Estimates, from a fitted model

# ML-estimated elastic constant C11 [GPa]; ML-estimated bulk modulus [GPa]; ML-estimated Debye characteristic temperature [K]; ML-estimated shear modulus [GPa]; ML-estimated volume per atom [Å³ per atom]
CaO6: 47.6 24.5 310 12.9 14.09
CuRh: 236 191 360 69 12.83
Pb0.45Bi0.55: 58 40.1 110 11.1 32.0
Ca2Pt5: 225 155 260 66 18.13
Ca11O0.2C1.8N10: 141 75 410 31.0 16.20
ZnCoNi0.9P0.1: 232 160 380 62 11.76
SiSn3: 84 55 250 27.7 29.6
Ti(SO4)2: 107 46.6 450 34.5 12.07
Cu2Pd: 194 156 310 46.2 12.80
CS: 7.0 4.15 140 2.69 24.1
Al3Ni: 201 113 530 66 14.56
Fe0.43Ni0.57: 229 173 420 72 11.50
Rb2CdF4: 78 39.4 250 16.7 19.06
CoNb: 317 221 380 81 14.12
NiO3Pd: 312 180 470 79 10.12
Rh0.91Ru0.09: 428 263 460 147 13.77